Neural-network predictions for real and hypothetical materials (not simulated directly)

We ran ML-r2SCAN with HSE06 band edges on N on O's site in YIn3O6 in R-3 (remark: further charges may be stable) and found that its transition level above valence band (+1/0) is 1.4 eV.
We ran ML-HSE06+SOC on MgS0.4375Se0.5625/In0.125Al0.625Ga0.25As0.625Sb0.375 on GaAs(001) (remark: this method failed a lab check) and found that its hole barrier from the first layer into the second is -2.4 eV.
When the (001) surface of YNiGa4 in C2 is calculated with ML-DFT (r2SCAN), the work function is 4.1 eV.
We ran ML-r2SCAN with HSE06 band edges on Al on Si's site in Be2GeSiAs4 in I-4 (remark: further charges may be stable) and found that its transition level above valence band (0/-1) is 0.0 eV.